| crystal | symmetry | theory | upper limit of the phonon spectrum [cm⁻¹] |
|---|---|---|---|
| LiYCuAl | F-43m | ML-r²SCAN | 363 |
| NaSi2N3 | Cmc21 | ML-r²SCAN | 1196 |
| Sr2LiScMo4O13 | P-1 | ML-r²SCAN+U | 787 |
| Ba6Ni2Bi2Se6O23 | P1 | ML-r²SCAN+U | 807 |
| V3Pt | Pm-3n | ML-r²SCAN | 316 |
| Sr2MnCrO6 | I4/m | ML-r²SCAN+U | 772 |
| Al2Se2O | Imm2 | ML-r²SCAN+rVV10 | 869 |
| Fe2NiPt | Fm-3m | ML-r²SCAN | 275 |
| MgBeSe2 | Pmc21 | ML-r²SCAN | 526 |
| BaHgSi2S6 | C2/c | ML-r²SCAN | 612 |
| ZnCdGe2P4 | I-4 | ML-r²SCAN | 397 |
| Sr3Y3N2O6 | R-3m | ML-r²SCAN | 907 |